These calculated values have been blurred a little, so none is exact.

The approximate HSE06 number for the segregation energy (from the interior of Al0.25Ga0.75N) of carbon occupying the nitrogen site at the boundary between the Al<sub>0.25</sub>Ga<sub>0.75</sub>N layer and the underlying GaN(0001) (2.85×10¹⁴ per cm²) is -0.35 eV.
Turning to vacancy-mediated Ru diffusion on the Nb sublattice in columbium (Nb), the approximate r²SCAN migration barrier (in all three dimensions) amounts to about 1.4 eV.
In approximate HSE06+SOC, the segregation energy from the bulk associated with P for Ge in the film (site 4, with 4 Ti, 1 Ge and 2 Si as neighbours) at a contact of amorphous Ti0.62(Si,Ge)0.38 on Si0.5Ge0.5, sample 1 is about -1.4 eV.
In this work, the upper bound on the migration barrier (in all three dimensions) for diffusion of interstitial Br in aluminium nitride (AlN) (charge state -1) (remark: r2SCAN's barrier changed by +0.30 eV from the smaller supercell to the larger, so it may not be converged in the cell's size) at the approximate r²SCAN level is about 1.92 eV.
For the shift of the electron barrier of the In-on-Ge defect in atomic layer 3 (site 3, next to 2 Ge and 2 Si atoms) of the Si<sub>0.5</sub>Ge<sub>0.5</sub>/amorphous Ti<sub>0.50</sub>(Si,Ge)0.50 junction, sample 10, approximate r2SCAN (VASP, unrelaxed, k points: 4, spin orbit: False) yields 0.3 eV.
